Machine-learning estimates, not calculations

surrogate HSE06 hybrid DFT gives the Be–B complex (Be_i–B_Ge) in zinc-blende Si0.5Ge0.5 (chemically ordered alloy) a binding energy (positive if they attract) (B_Ge(-1) + Be_i(0) → B_Ge–Be_i(-1)) of 0.32 eV.

ML-predicted HSE06 hybrid DFT gives Mn on Mo's site next to Ni on Mo's site in 2H-MoS2 (space group P63/mmc) a binding energy (positive if they attract) (between neutral defects) of 0.35 eV.

ML-HSE06 hybrid DFT gives La on Si's site next to P on N's site in Si2N2O (space group Cmc21) a binding energy (positive if they attract) (La_Si(-1) + P_N(-2) → La_Si–P_N(-3)) of -0.49 eV.

estimated HSE06 hybrid DFT gives the Cr–Re complex (Cr_i–Re_Zr) in baddeleyite (zirconia) a binding energy (positive if they attract) (Re_Zr(-1) + Cr_i(0) → Re_Zr–Cr_i(-1)) of 1.18 eV.

ML-HSE06 hybrid DFT gives the Li–Ca complex (LiGa–CaZn) in InGaZnO4 (IGZO) (space group P2/m, No. 10) (chemically ordered alloy) a binding energy (positive if they attract) (Ca_Zn(0) + Li_Ga(0) → Ca_Zn–Li_Ga(0)) of 0.33 eV.

ML-HSE06 hybrid DFT gives the F–Zn complex (F_i–Zn_Sn) in rutile tin dioxide (space group P42/mnm, No. 136) a binding energy (positive if they attract) (Zn_Sn(+1) + F_i(+1) → Zn_Sn–F_i(+2)) of 0.53 eV.

ML-HSE06 hybrid DFT gives the W–Si complex (WGe–SiGe) in argutite (germanium dioxide) a binding energy (positive if they attract) (Si_Ge(0) + W_Ge(+2) → Si_Ge–W_Ge(+2)) of 0.14 eV.

ML-predicted HSE06 hybrid DFT gives the F–C complex (F_i–C_O) in C-type scandium oxide a binding energy (positive if they attract) (C_O(-2) + F_i(-1) → C_O–F_i(-3)) of -0.25 eV.

ML-estimated HSE06 hybrid DFT predicts that the O–As complex (O_i–As_O) in alpha-alumina (space group R-3c, No. 167) has a binding energy (positive if they attract) (As_O(-1) + O_i(-2) → As_O–O_i(-3)) of -0.08 eV.

surrogate HSE06 hybrid DFT gives the Mg–Ba complex (MgLa–BaAl) in rhombohedral perovskite lanthanum aluminate a binding energy (positive if they attract) (Ba_Al(+1) + Mg_La(0) → Ba_Al–Mg_La(+1)) of 1.66 eV.

ML-estimated HSE06 hybrid DFT predicts that Sc on Si's site next to Zn on Si's site in α-quartz SiO2 (space group P3221) has a binding energy (positive if they attract) (Sc_Si(-1) + Zn_Si(-2) → Sc_Si–Zn_Si(-3)) of -1.89 eV.

surrogate HSE06 hybrid DFT gives the Ni–Ge complex (NiC–GeSi) in 4H-silicon carbide a binding energy (positive if they attract) (between neutral defects) of 0.17 eV.

ML-estimated HSE06 hybrid DFT gives As on N's site next to Li on Al's site in wurtzite AlN (space group P63mc) a binding energy (positive if they attract) (between neutral defects) of 2.94 eV.

estimated HSE06 hybrid DFT predicts that the C–B complex (CAs–BGa) in CuAu-I ordered In0.5Ga0.5As (space group P-4m2, No. 115) (chemically ordered alloy) has a binding energy (positive if they attract) (between neutral defects) of -0.36 eV.

ML-predicted HSE06 hybrid DFT predicts that the Mn–Al complex (Mn_i–Al_W) in 2H-tungsten disulfide has a binding energy (positive if they attract) (Al_W(-2) + Mn_i(+2) → Al_W–Mn_i(0)) of 2.51 eV.

estimated HSE06 hybrid DFT gives the Na–Zn complex (Na_i–Zn_Ge) in diamond-cubic germanium (space group Fd-3m, No. 227) a binding energy (positive if they attract) (Zn_Ge(-2) + Na_i(+1) → Zn_Ge–Na_i(-1)) of 0.71 eV.

ML-estimated HSE06 hybrid DFT predicts that the Ga–Be complex (GaZr–BeHf) in ordered Hf0.5Zr0.5O2 (space group Pc, No. 7) (chemically ordered alloy) has a binding energy (positive if they attract) (between neutral defects) of 1.17 eV.

estimated HSE06 hybrid DFT predicts that Ta on Zn's site next to interstitial Cr in wurtzite ZnO (space group P63mc) has a binding energy (positive if they attract) (Ta_Zn(+3) + Cr_i(+2) → Ta_Zn–Cr_i(+5)) of -2.18 eV.

ML-predicted HSE06 hybrid DFT predicts that C on N's site next to interstitial Na in BN (space group F-43m) has a binding energy (positive if they attract) (C_N(0) + Na_i(+1) → C_N–Na_i(+1)) of 0.44 eV.

surrogate HSE06 hybrid DFT predicts that the vacancy–Si complex (VO–SiO) in ferroelectric orthorhombic hafnium oxide has a binding energy (positive if they attract) (Si_O(+2) + v_O(+2) → Si_O–v_O(+4)) of 0.77 eV.

surrogate HSE06 hybrid DFT predicts that Cl on Se's site next to Sb on Zn's site in zinc-blende ZnSe (space group F-43m) has a binding energy (positive if they attract) (between neutral defects) of 1.37 eV.

surrogate HSE06 hybrid DFT predicts that the Cr–Ag complex (Cr_i–Ag_Ga) in gallium antimonide-I has a binding energy (positive if they attract) (between neutral defects) of 1.33 eV.

surrogate HSE06 hybrid DFT predicts that interstitial Be next to interstitial Mn in diamond cubic Si (space group Fd-3m) has a binding energy (positive if they attract) (Be_i(0) + Mn_i(+1) → Be_i–Mn_i(+1)) of 1.17 eV.

ML-HSE06 hybrid DFT predicts that the vacancy–Ga complex (VO–GaO) in hexagonal lanthanum oxide has a binding energy (positive if they attract) (Ga_O(-3) + v_O(0) → Ga_O–v_O(-3)) of 0.83 eV.